Estimates, from a fitted model

For each compound: ML-estimated volume per atom V₀ [Å³]; ML-estimated Debye temperature θ_D [K]
B2 Bi2 Ca1 O7 = 12.74 352
Cl8 Ta3 = 22.9 190
CsC3H12N2 = 10.26 260
Er0.51Nd0.49ScO3 = 12.63 509
Na5Y4Si4O16F = 12.57 537
Ta4O0.2S8.8I8 (Pna21) = 29.9 144
Mg0.5Zn0.5Au2F8 = 14.20 200
RbMnCl3 = 26.5 216